Predictions of a model fitted to DFT for possibly hypothetical materials (not calculations).

ML-DFT (r2SCAN) gives AlGaAs2(001) contacted by ReO3 a specific interface energy γi of -2.79 J/m².

ML-r²SCAN+rVV10 predicts that amorphous C80H8Fe12 at 2.814 g/cm³ (remark: a learned potential made the glass) has a formation energy relative to the pure elements of 0.55 eV/atom.

ML-DFT (r2SCAN) predicts that AlCa2Ga2 [No. 12] has a bulk modulus K of 48.8 GPa.

ML-r²SCAN+rVV10 with HSE06 band edges predicts that the Br_i defect in AlBrTe [No. 58] (optimal growth conditions for forming the defect) (remark: further charges may be stable) has a formation energy for EF in the middle of the band gap of 1.66 eV.

ML-r²SCAN with HSE06 band edges gives the Fe_Sr defect in N6Pb2Sr5 [No. 12] (remark: further charges may be stable) a transition level ε(0/−1) measured from the VBM of 1.54 eV.

ML-r²SCAN+rVV10 with HSE06 band edges predicts that 1L GaSe supported on 1T-TaS2 (remark: this method failed a lab check) has an n-type SBH of 1.79 eV.

ML-r²SCAN on a learned potential's paths predicts that S diffusion via vacancies in Ni3S2 [No. 63] (path: the easiest) has an activation energy for migration of 1.49 eV.

ML-DFT (r2SCAN) gives the B impurity in W at T = 900 K a grain boundary segregation free energy of -3.38 eV.

ML-RPBE gives the (211) surface of Mg2Pd9Sn [P4/mmm] an adsorption energy of OH calculated with the RPBE functional of 0.22 eV.

ML-r²SCAN+rVV10 gives Ag2Au2Cl3Cs2F9H2 [No. 11] (absolute temperature 300 K) an isotopically pure κph of 0.54 W/mK.

ML-r²SCAN+rVV10 gives amorphous Ga83Si17 oxide (remark: a learned potential made the glass) a formation energy relative to the pure elements of -2.17 eV/atom.

ML-r²SCAN+rVV10 predicts that amorphous 77.7SiO2–18.7MgO–3.6B2O3 (mol%) (remark: a learned potential made the glass) has a Young's modulus (Y) of 68 GPa.

ML-DFT-PBEsol predicts that AlCoRuSi [No. 129] has an electrical resistivity at 300 K of 6.6 micro-ohm cm.

ML-DFT (r2SCAN) gives a Be3Y gate on amorphous HfSiO4 (remark: a learned potential made the glass; this method failed a lab check) an effective gate work function φm,eff of 3.70 eV.

an ML model of a dielectric-dependent hybrid with spin–orbit coupling predicts that the junction between CaHfO3 and NaSbO3, (001) orientation, at the in-plane lattice constant of AgNbO3 (remark: this method failed a lab check) has a hole barrier from CaHfO3 into NaSbO3 of 0.47 eV.

ML-r²SCAN+rVV10 predicts that BaBrPSr [No. 2] has a valence-band hole effective mass of 5.9 mₑ.